Estimates, from a fitted model

ML-estimated characteristic Debye temperature [K]
Ni₄Sn₂.₁₂Sb₉.₈₈ 240
Sr3Cu6Sb8In2 230
LiTaCoH₂O₅ 450
SbRuS 420
Ni₃HfSb₅ 280
CsBS₃ 170
PrReRh₃ 210
Mg₂Sn₃Pd₄ 250
O₂Zr₃P₃ 440
Hf₀.₀₂Zr₀.₉₈ 280
ZrS₆P₂ 210
SiNiRuW 330
Nb₂Ge₀.₉₂As₀.₀₈C 460
NbPbSe2 160
BeNi3N 380
ErGeIn 240